Rough figures, taken from calculations and perturbed at random

approximate HSE06 predicts that C on O's site next to Zr on In's site in bixbyite In2O3 (space group Ia-3) (remark: the host may rearrange around C_O–Zr_In(+5); C_O–Zr_In(+5) may not be converged; the host may rearrange around C_O(+4)) has an Eb (> 0 is attractive) for C(O)^{4+} + Zr(In)^{+} → (C(O)–Zr(In))^{5+} of -1.71 eV.
approximate r²SCAN gives tin diffusing interstitially in cadmium telluride (doubly positive) a migration barrier in all three dimensions of 0.52 eV.
approximate HSE06 gives La on Zr's site next to a vacancy of O in monoclinic ZrO2 (space group P21/c) an Eb (> 0 is attractive) for La(Zr)^{-} + V(O)^{2+} → (La(Zr)–V(O))^{+} of 0.73 eV.
approximate HSE06 predicts that a nearest-neighbor O(As)–Si(As) pair in gallium arsenide has an Eb (> 0 is attractive) for O(As)^{+} + Si(As)^{-} → (O(As)–Si(As))^{0} of 0.37 eV.
approximate HSE06 predicts that F on O's site next to N on O's site in α-quartz GeO2 (space group P3121) (remark: F_O–N_O(+1) has rearranged away from the named sites) has an Eb (> 0 is attractive) for F(O)^{+} + N(O)^{0} → (F(O)–N(O))^{+} of 0.62 eV.
approximate HSE06 predicts that a nearest-neighbor C(Al)–Zr(Al) pair in sapphire (alumina) (remark: C_Al–Zr_Al(0) has rearranged away from the named sites; C_Al–Zr_Al(-2) has rearranged away from the named sites; the host may rearrange around C_Al–Zr_Al(-2)) has an ε(0/2-) − Ev of 6.12 eV.
approximate HSE06 gives a nearest-neighbor N(O)–Si(Hf) pair in hafnium oxide (space group Pca21) (remark: some electrons of N_O–Si_Hf(-2) may be the host's own) an ε(-/2-) − Ev of 4.86 eV.
approximate HSE06 gives a nearest-neighbor Mg(Ga)–Mn(Ga) pair in gallium nitride an Eb (> 0 is attractive) for Mg(Ga)^{-} + Mn(Ga)^{0} → (Mg(Ga)–Mn(Ga))^{-} of -0.25 eV.
approximate r²SCAN predicts that Pt migration by the interstitial mechanism in ZnTe (space group F-43m) (zinc-blende, charge 0) has a migration barrier in all three dimensions of 0.2 eV.
approximate HSE06 gives P on Si's site next to a vacancy of Ge in zinc-blende SiGe (space group F-43m) (an ordered alloy) (remark: P_Si–v_Ge(0) can rearrange into a lower defect; P_Si(+1) can rearrange into a lower defect; v_Ge(0) can rearrange into a lower defect) an Eb (> 0 is attractive) for neutral defects of 1.92 eV.
approximate HSE06 predicts that P on Si's site next to a vacancy of Si in 4H-SiC (space group P63mc) (remark: P_Si–v_Si can rearrange into a lower defect) has an ε(0/-) − Ev of 1.9 eV.
approximate HSE06 gives Ca on Y's site next to a vacancy of O in cubic Y2O3 (space group Ia-3) an Eb (> 0 is attractive) for Ca(Y)^{-} + V(O)^{2+} → (Ca(Y)–V(O))^{+} of 0.97 eV.
approximate HSE06 gives a nearest-neighbor Al(Si)–La(Hf) pair in hafnium silicate (space group I41/amd) (remark: Al_Si–La_Hf can rearrange into a lower defect) an Eb (> 0 is attractive) for Al(Si)^{0} + La(Hf)^{0} → (Al(Si)–La(Hf))^{0} of 0.24 eV.
approximate HSE06 predicts that a nearest-neighbor Sn(Si)–V(Si) pair in alpha-quartz silica (remark: Sn_Si–v_Si(-2) can rearrange into a lower defect; Sn_Si–v_Si(-2) may not be converged; Sn_Si–v_Si can rearrange into a lower defect; the host may rearrange around v_Si(-2)) has an Eb (> 0 is attractive) for Sn(Si)^{0} + V(Si)^{2-} → (Sn(Si)–V(Si))^{2-} of 2.49 eV.
approximate HSE06 gives Si on Sc's site next to a vacancy of O in cubic Sc2O3 (space group Ia-3) an ε(+/-) − Ev of 4.49 eV.
approximate HSE06 gives Al on C's site next to B on C's site in C (space group Fd-3m) an ε(0/-) − Ev of 2.48 eV.
approximate r²SCAN gives phosphorus diffusing interstitially in aluminum arsenide (singly negative) a migration barrier in all three dimensions of 1.27 eV.
approximate HSE06 predicts that S migration by the interstitial mechanism in TiO2 (space group I41/amd) (anatase, charge +2) has a migration barrier in all three dimensions of 1.56 eV.
approximate HSE06 gives chromium diffusing interstitially in zincblende boron nitride (space group F-43m) (net charge 0) (remark: At the highest saddle the closed shell isn't the lowest electronic state) a migration barrier in all three dimensions of 4.35 eV.
approximate HSE06 predicts that a nearest-neighbor Zn(Ga)–Zn(Ga) pair in monoclinic gallium oxide has an Eb (> 0 is attractive) for Zn(Ga)^{-} + Zn(Ga)^{-} → (Zn(Ga)–Zn(Ga))^{2-} of -0.65 eV.
approximate HSE06 gives Si on Al's site next to Ti on Al's site in wurtzite AlN (space group P63mc) an Eb (> 0 is attractive) for Si(Al)^{+} + Ti(Al)^{0} → (Si(Al)–Ti(Al))^{+} of 0.23 eV.
approximate HSE06 gives a nearest-neighbor N(P)–Si(Ga) pair in gallium phosphide an Eb (> 0 is attractive) for EF at midgap of -0.07 eV.
approximate r²SCAN gives vacancy-mediated tungsten diffusion on the zirconium sublattice in rocksalt zirconium nitride (space group Fm-3m) (remark: The lowest form has the vacancy as far from the guest as the definition allows, so they may repel, and be kept together only by the definition) a migration barrier in all three dimensions of 4.09 eV.
approximate HSE06 gives a nearest-neighbor Si(Sb)–V(Ga) pair in gallium antimonide (remark: Si_Sb–v_Ga can rearrange into a lower defect) an Eb (> 0 is attractive) for Si(Sb)^{-} + V(Ga)^{-} + h⁺ → (Si(Sb)–V(Ga))^{-} of 0.16 eV.